Surrogate-model predictions

monoclinic ZrO2, vacancy of Zr next to a vacancy of Zr
functional: ML-predicted HSE06
binding energy in the neutral charge state: 1.06 eV

monoclinic HfO2, O interstitial next to Al occupying one Hf site
functional: ML-HSE06
fixed-charge binding energy (q = 0): 1.2 eV

3C-SiC, interstitial Cl beside S at a Si site
functional: ML-estimated HSE06
complex binding energy, S_Si(+2) + Cl_i(+1) → S_Si–Cl_i(+3): -0.75 eV

cubic BN, substitutional carbon on the nitrogen sublattice next to lithium replacing a boron atom
functional: surrogate HSE06
pair binding energy (C_N(+1) + Li_B(+1) → C_N–Li_B(+2)): 2.76 eV

α-quartz SiO2, C-on-O substitution as a nearest neighbour of one Fe atom in place of a host Si atom
functional: ML-predicted HSE06
binding energy (positive if they attract) (Fermi level at the conduction band's bottom): -1.35 eV

diamond cubic Si, complex of one Ag atom in place of a host Si atom and a single Cu interstitial at nearest-neighbour separation
functional: surrogate HSE06
energy gain upon Ag_Si(0) + Cu_i(+1) → Ag_Si–Cu_i(+1): 0.61 eV

Hf0.5Zr0.5O2 in hafnia's polar orthorhombic form, with Hf and Zr in alternate (001) planes, Be on the Zr sublattice immediately neighbouring In occupying one Hf site
functional: ML-HSE06
binding energy with pair and constituents neutral: 1.22 eV

β-Si3N4 in P63/m, C on N's site next to In on Si's site
functional: ML-HSE06
fixed-charge binding energy for C_N(+1) + In_Si(-1) → C_N–In_Si(0): 1.01 eV

hexagonal GaN, C_N-P_Ga complex
functional: ML-HSE06
fixed-charge binding energy for C_N(-1) + P_Ga(+2) → C_N–P_Ga(+1): 1.74 eV

diamond-cubic Ge in Fd-3m, complex of the Zn_Ge substitutional defect and Fe at an interstitial site at nearest-neighbour separation
functional: ML-predicted HSE06
neutral complex dissociation energy: 1.51 eV

wurtzite AlN in P63mc, C atom occupying a N site paired with a Sn atom occupying an Al site
functional: estimated HSE06
charge-conserving binding energy for C_N(-1) + Sn_Al(-1) → C_N–Sn_Al(-2): -0.07 eV

beta-Ga2O3 in C2/m, nearest-neighbour pair of S substituting for O and one Y atom in place of a host Ga atom
functional: ML-estimated HSE06
binding energy (positive if they attract) (S_O(+2) + Y_Ga(0) → S_O–Y_Ga(+2)): -0.05 eV

zinc-blende SiGe, substitutional C on the Si site with the Pd-on-Si substitution as its nearest neighbour, an ordered alloy
functional: ML-predicted HSE06
association energy for C_Si(0) + Pd_Si(0) → C_Si–Pd_Si(0): 0.22 eV

2H-MoS2 in P63/mmc, nearest-neighbor pair of a Mn interstitial and substitutional Y on the Mo sublattice
functional: ML-predicted HSE06
binding energy (positive if they attract) (Y_Mo(-2) + Mn_i(+2) → Y_Mo–Mn_i(0)): 1.99 eV

InGaZnO4 in P2/m, complex of La at an In site and Zr replacing a Ga atom, an ordered alloy
functional: estimated HSE06
neutral complex dissociation energy: 0.12 eV

sapphire (Al2O3), Ag on Al's site next to a vacancy of O
functional: ML-estimated HSE06
charge-conserving binding energy for Ag_Al(-1) + v_O(+2) → Ag_Al–v_O(+1): 2.06 eV